Rough figures, taken from calculations and perturbed at random

approximate r2SCAN gives Zr(Ni) diffusing via V(Ni) in Ni (fcc) an activation energy for migration (in all three dimensions) of 0.98 eV.
approximate HSE06 gives Ga on the Sn sublattice paired with one Al atom in place of a host Sn atom at nearest-neighbour distance in rutile SnO2 in P42/mnm (remark: the host may rearrange around Al_Sn–Ga_Sn(+1); a lower state of Al_Sn–Ga_Sn(+1) may be missing) a ε(+1/-1) above the valence band maximum of 1.05 eV.
approximate HSE06 gives Hf replacing an Al atom paired with La replacing an Al atom in α-Al2O3 in R-3c (remark: Hf_Al–La_Al(+3) may not be converged) a thermodynamic +3/+2 level above the valence band of -0.19 eV.
approximate HSE06 predicts that Mg substituting for Hf in the first coordination shell of one Y atom in place of a host Hf atom in HfO2 in Pca21 has a binding energy with the Fermi level at the conduction band's bottom of -0.32 eV.
approximate HSE06 predicts that the Zn-on-Ga substitution directly beside Se occupying one As site in ZB GaAs has a binding energy with pair and constituents neutral of 2.15 eV.
approximate HSE06 gives a Zr_Si substitution beside carbon replacing a silicon atom in alpha-quartz SiO2 in P3221 a transition level above valence band (0/-1) of 6.18 eV.
approximate HSE06 gives B interstitial in charge state +1 in bulk 2H-MoS2 a migration barrier (within the (0 0 1) plane) of 0.75 eV.
approximate HSE06 predicts that a complex of substitutional N on the C sublattice and a C vacancy in 4H-SiC in P63mc has a binding energy (positive if they attract) (N_C(+1) + v_C(0) → N_C–v_C(+1)) of 0.31 eV.
approximate HSE06 gives fluorine on the oxygen site paired with a gallium atom occupying a zirconium site in monoclinic ZrO2 a binding energy (positive if they attract) (Fermi level at mid-gap) of 0.4 eV.
approximate HSE06 predicts that a single Zn atom replacing Ga and a vacancy on the Ga sublattice side by side in In0.5Ga0.5As, with In and Ga in alternate (001) planes (the real alloy is mostly random) (remark: Zn_Ga–v_Ga(-2) is lower with its parts further apart; the host may rearrange around Zn_Ga–v_Ga(-2); Zn_Ga–v_Ga can rearrange into a lower defect; v_Ga can rearrange into a lower defect) has a binding energy of the pair in charge state -2 of 0.18 eV.
approximate HSE06 gives the nearest-neighbour configuration of the Zn monovacancy and the O monovacancy in crystalline InGaZnO4, with Ga and Zn ordered in rows (remark: at or just beyond a band edge in HSE06) a transition level for 0/-2 relative to the VBM of 3.35 eV.
approximate HSE06 predicts that one H atom in an interstitial position in the first coordination shell of one Mo atom in place of a host W atom in bulk 2H-WS2 has a thermodynamic +1/0 level above the valence band of 0.73 eV.